tetragonal Hg6SiSe8 (P-42m, no. 111) by ML-r2SCAN+rVV10 → net magnetic moment μ 0.000 μB per atom